A fitted model's guesses for materials that may not exist (not simulated directly).

[ML-r2SCAN meta-GGA] Zr2MoCd (Fm-3m): resistivity ρ at 300 K = 26.9 uOhm cm
[ML-r2SCAN, quasi-harmonic to first order] TiSn3Ge4O16 (I4_1/amd): mean linear thermal expansion coefficient at room temperature from r2SCAN = 3.6 ×10⁻⁶ K⁻¹
[ML-r2SCAN+rVV10 with HSE06 band edges] Sc2C(0001)/BaMg2As2(0001) (remark: this method failed a lab check): barrier height Φ_Bn = 0.11 eV
[ML-r2SCAN+U] Ni3Cr(PO4)4 (Pna21): E_f = -1.99 eV/atom
[ML-HSE06 hybrid DFT] La2AlRhO6(111) surface (Fm-3m), from the bulk band edges: ionization potential = 4.76 eV
[ML-HSE06 + SOC] MgS0.125Se0.875/Si0.0625Ge0.9375 on MgS0.75Te0.25(001) (remark: this method failed a lab check): VBM of the first layer relative to the second layer = -2.28 eV
[ML-r2SCAN+rVV10] RbNa2NpSc4PdSe10 (Cmcm): G-modulus = 25.0 GPa
[ML-r2SCAN meta-GGA] MgGeN2 (R-3m): E_f = -0.50 eV/atom
[ML-r2SCAN meta-GGA] glassy Hf0.73Te0.27O1.53N0.313 (remark: a learned potential made the glass): static relative permittivity = 20.3
[ML-r2SCAN meta-GGA] amorphous Zr52Si25Sr23 oxide (remark: a learned potential made the glass): static relative permittivity = 14.6
[ML-r2SCAN meta-GGA] HfSiSe (P4/nmm): resistivity ρ at 300 K = 16.9 uOhm cm
[ML-r2SCAN with HSE06 band edges] MgNb2O6 (C2/m), interstitial Nb, in the growth that favours it most (remark: further charges may be stable): defect formation energy E^f for a mid-gap Fermi level = -1.17 eV
[ML-r2SCAN+rVV10] glassy 94.2SnO2-3.7B2O3-2.1Al2O3 (mol%) (remark: a learned potential made the glass): mass density = 6.28 g cm⁻³
[ML-r2SCAN meta-GGA] Sc2NbZnPPd6 (Pnma): estimated band-gap energy = 0.00 eV
[ML-r2SCAN+rVV10] Hf-Si-Mg-O-N glass (cation ratio Hf:Si:Mg = 56:31:13, N/(N+O) = 0.27) (remark: a learned potential made the glass): energy of formation ΔE_f = -2.84 eV/atom
[ML-r2SCAN meta-GGA] Ac3Cu4Ge4 (Immm): E_f = -0.59 eV/atom